Estimates, from a fitted model

Table. ML-estimated thermal conductivity [W/m·K].
NbCr₂Te₄ (No. 12) = 1.51
Ag₀.₇Na₀.₃I = 0.215
NiSm₂CaO₅ = 2.55
Mn₄DyP₂ = 3.87
FeGaMg₂TeO₈ = 4.98
Ho₃Co₅O₁₂ = 6.2
ErAl(BO3)2 = 7.2
Ca1.12Ir0.98Sb0.27P0.63 = 3.51
KNa5Te3 = 1.86
Na₂GeS₃ = 1.61
Ga₂Ca₅Sb₆ = 1.38
Ga11As9P2 = 12.2
MgAsCo = 3.98
CoNbSb = 10.4
NbSrF₇ = 1.40
TlH₅O₄ = 2.23
Zn₂Si = 8.5
AgCsTe = 0.75
I₅PRb₂ = 0.405
Ca₂PBrO₄ = 2.13
HoSiC (No. 194) = 19.4
Er2S2O7 = 3.62
LuCa₄B₃O₁₀ = 2.57
Zn₀.₆Mn₀.₄O = 7.6